Estimates, from a fitted model

Table. ML-estimated Debye temperature [kelvins].
Tb2Pd2Ge = 234
MnPb2 = 150
CdNi<sub>3</sub>O = 298
RuCoAs3 = 405
ScGeBiO<sub>5</sub> = 398
WAs = 368
LaCu<sub>0.9118</sub>Au<sub>0.0582</sub>Sb<sub>2</sub> (P4/nmm) = 232
Co6Cr6C = 513